Approximate values: calculated results with some random noise added.

Estimated migration barrier in all three dimensions for Cl hopping between interstitial positions in rock-salt MgO (q=+1) (approximate DFT-r2SCAN): about 1.96 eV.
Here the Em in the (0 0 1) plane for Pd hopping between interstitial positions in hexagonal La₂O₃ (q=0) is given by approximate DFT-HSE06 as 0.24 eV.
Estimated migration barrier height along [0 1 0] for Cl hopping between interstitial positions in θ-Al₂O₃ (q=+1) (approximate DFT-HSE06): about 0.05 eV.
Approximate DFT-HSE06 puts the migration barrier height along [0 0 1] for the F–vacancy pair moving on the O sublattice in polar orthorhombic HfO₂ (q=+3) (remark: The guest and the vacancy have formal charges of one sign, so they may repel, and be kept together only by the definition) at about 0.20 eV.
The predicted migration barrier in all three dimensions for Sn migration by the interstitial mechanism in ZnTe (F-43m, zinc-blende, charge 0), using approximate DFT-r2SCAN, is about 0.42 eV.
Our approximate DFT-r2SCAN estimate of the migration barrier height along [0 0 1] for Fe migration by the interstitial mechanism in SnO2 (P42/mnm, rutile, charge +2, unpaired electrons: 4) (remark: In r2SCAN, at the highest saddle, a mostly filled level lies 0.29 eV above the host's conduction edge, so with that method's gap the defect may not hold this charge there) is 0.6 eV.
In approximate DFT-HSE06, the migration barrier in all three dimensions associated with P hopping between interstitial positions in bixbyite Y₂O₃ (q=-1) is about 0.37 eV.
The approximate DFT-HSE06 data give the migration barrier height along [0 0 1] for Cl migration by the interstitial mechanism in GeO2 (P3121, α-quartz, charge +1) as about 0.57 eV.
For Mg hopping between interstitial positions in bixbyite In₂O₃ (q=+2), the migration barrier in all three dimensions expected from approximate DFT-HSE06 is 0.90 eV.
The short answer is that the approximate DFT-HSE06 migration barrier in all three dimensions for Br hopping between interstitial positions in zinc-blende GaP (q=+1) is 0.82 eV.
For N migration by the vacancy mechanism in SiC (P63mc, 4H, on C's site, paired with a vacancy of C, charge -1), approximate DFT-r2SCAN gives the Em in the (0 0 1) plane as about 3.66 eV.
Modelling Cr hopping between interstitial positions in monoclinic HfO₂ (q=+3, unpaired electrons: 3) with approximate DFT-HSE06, one finds that the migration barrier height along [1 0 1] is about 2.16 eV.
